formula & symmetry & system & method & remark & result \\
\hline
La3Cu2Mn & P4/mmm & - & ML-r²SCAN & - & Re ε_r at 633 nm wavelength -3.0 \\
ZrSnSe4 & Imm2 & - & an ML model of an independent-particle absorption spectrum (r2SCAN+rVV10, shifted to HSE06's gap) & - & optical constant n at 589 nm 3.64 \\
Mg8Po7S & F-43m & - & ML-r2SCAN shifted to the HSE06 gap & - & direct-transition absorption onset at α = 1 × 10⁴ cm⁻¹ 1.81 eV \\
cadmium germanium arsenide & I-42d & - & ML-HSE06+D3 & - & predicted E_g^SOC 0.51 eV \\
Al5Zn2Fe10SiGe2Pd4 & R3m & - & ML-r²SCAN & - & negative ratio of transverse to axial strain 0.335 \\
TiNi9As2 & P4/mmm & - & ML-r²SCAN & - & interband imaginary permittivity ε″ at 2 eV 27.5 \\
amorphous Si43Al40Sr17 oxide & - & - & ML-r2SCAN+rVV10 & a learned potential made the glass & average bond length d_avg 1.939 Å \\
Tl9AcTe6 & I4/m & - & ML-r2SCAN+rVV10 & - & m_h* along c 0.38 mₑ \\
K4SnBr6 & R-3c & - & ML-r2SCAN+rVV10 shifted to the HSE06 gap & - & direct-transition absorption onset at α = 10 × 10⁴ cm⁻¹ 4.17 eV \\
Ag2MnCoTe4 & I-42m & - & ML-r2SCAN+rVV10 & - & average acoustic velocity 1.37 km s⁻¹ \\
Sc5Hf4TiCo5Ru5As10 & R3m & - & ML-r²SCAN & - & Young's modulus (Y) 220 GPa \\
Na2NpS4 & Pbca & neutral S vacancy & ML-r2SCAN+U & - & M_tot(with vacancy) − M_tot(pristine) 1.093 Bohr magnetons \\
Ga2As3 & C2/m & - & ML-r²SCAN & - & Young's modulus (Y) 73 GPa \\
La7Mn2Te2 & Imm2 & - & ML-r²SCAN & - & degree of spin polarisation at the Fermi energy -1 % \\
B2TiO5 & Cmc21 & - & ML-r²SCAN & - & average acoustic velocity 6.17 km s⁻¹ \\
BaCrGeO6 & P312 & - & ML-r²SCAN & - & mean-field transition temperature T_MF 40 K \\
Sr2BiSbO6 & P-1 & - & ML-r²SCAN & - & B/G 2.44 \\
BaZnSnF6 & Amm2 & at 300 K & ML-r²SCAN & - & anharmonic phonon linewidth as a percentage of phonon frequency (weighted by heat capacity) 7.90 \\
La(111) on Li2O(111) (antifluorite structure) & - & - & ML-r2SCAN+rVV10 & - & separation between the metal and substrate slabs 2.86 Å \\
Co3CrSb12 & R-3 & - & ML-r²SCAN & - & largest principal plasma frequency 1.58 eV \\
Ag2AlBO4 & I-4 & - & ML-r²SCAN & - & peak electromechanical coupling k² of the shear thickness mode 3.4 % \\
C28H32MnN10O8 & P-1 & - & ML-HSE06 & - & predicted smallest direct gap 3.45 eV \\
Y4C2N5 & C2/m & - & ML-r²SCAN & - & stiffness matrix element C44 76.7 GPa \\
YTc4Si2 & Cmmm & - & ML-r²SCAN & - & stiffness matrix element C33 307 GPa \\